Surrogate-model predictions for possibly hypothetical materials (not calculations)

1. O6SiSrW in P21/c: ML-DFT (r2SCAN) (remark: without LO-TO splitting) maximum zone-center phonon frequency (no LO-TO splitting) 1084 cm^-1
2. Ge2NiRbTe6 in P312: ML-r2SCAN+rVV10 incompressibility 21 GPa
3. LaSc2ZnZr2 in P4mm: ML-DFT (r2SCAN) ρ(300 K) 90 μΩ·cm
4. zinc antimonate (ZnSb2O6) in C2/m, Zr_Sb: ML-hybrid DFT (HSE06) (remark: further charges may be stable) (+1/0) donor level above the valence band 0.3 eV
5. NbOF3 in Imm2: ML-r2SCAN+rVV10 shear modulus G 32 GPa
6. La4O4Se2TeZn in I-4m2: ML-DFT (r2SCAN) (remark: without LO-TO splitting) maximum zone-center phonon frequency (no LO-TO splitting) 469 cm^-1
7. RbYS2(10-14) (R-3m) on a Li3NbO4(110) (I-43m) substrate: ML-r2SCAN+rVV10 with HSE06 band edges valence band offset of RbYS2 with respect to Li3NbO4 2.2 eV
8. CuHfNiO4 in P42/mmc: ML-DFT (r2SCAN) shear modulus G 61 GPa
9. SbTaTiW in Pmmm: ML-DFT (r2SCAN) ħω_p 3.0 eV
10. Sr4Mn3Ge10IrPt6 in P-4m2: ML-DFT (r2SCAN) incompressibility 101 GPa
11. AlGaAs2(001) covered by Ni2In3: ML-r2SCAN with HSE06 band edges (remark: this method failed a lab check) n-type SBH 1.0 eV
12. Bi3OP2 in P-31m: ML-DFT (r2SCAN) shear modulus G 17 GPa
13. NiSi2(110)/1L SnS junction: ML-r2SCAN+rVV10 with HSE06 band edges (remark: this method failed a lab check) n-type SBH 1.1 eV
14. SnO2(100)/Tl(0001) interface: ML-r2SCAN+rVV10 (remark: this method failed a lab check) work of interfacial separation per unit area 0.8 J/m^2
15. Ni2Sc5 in Ibam, (0 0 1) face: ML-DFT (r2SCAN) work function 2.9 eV
16. glassy Ge27.6In6.9O65.5: ML-r2SCAN+rVV10 (remark: a learned potential made the glass) density ρ 4.5 g cm⁻³